# ML estimates for materials that may not exist (not simulated directly)

| Crystal | Symmetry | Case | Functional | Remark | Result |
|---|---|---|---|---|---|
| amorphous Si0.8Ta0.2O2.1/1L-WSe2 gate stack | - | - | ML-r2SCAN with hybrid band edges | a learned potential made the glass; this method failed a lab check | conduction band offset (Si0.8Ta0.2O2.1 relative to WSe2) 1.3 eV |
| InP/In0.75Ga0.25As0.75P0.25 heterojunction, strained to InP (001) | - | - | ML-HSE06+SOC | this method failed a lab check | barrier height for electrons going from InP to In0.75Ga0.25As0.75P0.25 -0.3 eV |
| MgPNS2 | R-3 | (0001) surface | ML-DFT (r2SCAN) | - | E_vac − E_VBM 6.9 eV |
| P63/mmc Nb4AlC3(0001) on C2/m As2Te3(100) | - | - | ML-r2SCAN+rVV10 with HSE06 band edges | this method failed a lab check | φBn 0.2 eV |
| Sc4Ti4InBiP2C4 | P-6m2 | (0001) surface | ML-DFT (r2SCAN) | - | WF 4.8 eV |
| amorphous In37Ge34Ni29 oxide | - | - | ML-r2SCAN+rVV10 | a learned potential made the glass | tensile modulus 94 GPa |
| ScP contact to ZnS(110) | - | - | ML-DFT (r2SCAN) | - | energy per unit interface area -0.1 J/m² |
| fcc nickel | - | iron dissolved at low concentration | ML-DFT (r2SCAN) | - | heat of solution ΔH_sol from the pure element -0.2 eV |
| BaSi2O5(100) covered by Au(100) | - | - | ML-r2SCAN+rVV10 | this method failed a lab check | ideal work of separation (W_sep) 0.4 J/m² |
| antimony(III) oxide (20-21) | #150 | - | ML-r2SCAN+rVV10 | - | E_vac − E_VBM 5.7 eV |
| As2 Co1 La1 Ni1 | #129 | - | ML-r2SCAN, quasi-harmonic to first order | - | αV/3 at room temperature (r2SCAN) 13 ppm/°C |
| Ag47 S24 Tl1 (111) | #38 | - | ML-DFT (r2SCAN) | - | E_vac − E_VBM 5.4 eV |
| face-centered cubic platinum | - | selenium dissolved at low concentration | ML-DFT (r2SCAN) | - | heat of solution ΔH_sol from the pure element 1.4 eV |
| Cr1 O6 Sb1 Y1 | #102 | - | ML-r2SCAN+U | without LO-TO splitting | highest phonon wavenumber at q = 0 (without LO–TO splitting) 762 cm^-1 |
| SnO2(110) covered by Na3Sb(10-11), lattice match 2 | - | - | ML-r2SCAN+rVV10 | this method failed a lab check | ideal work of separation (W_sep) 1.3 J/m² |
| Bi2 Ge2 Zr5 | #64 | - | ML-DFT (r2SCAN) | - | bulk modulus 104 GPa |